Surrogate-model predictions

Q: What does ML-estimated DFT-r2SCAN give for vacancy-mediated As diffusion on the Te sublattice in zinc telluride (-1 charge state)?
A: The migration barrier is 2 eV.

Task: estimate the ML-DFT-r2SCAN result for vacancy-mediated Nb diffusion on the Ge sublattice in germania [P4_2/mnm, no. 136] (rutile, -3 charge state).
Answer: migration barrier 3.1 eV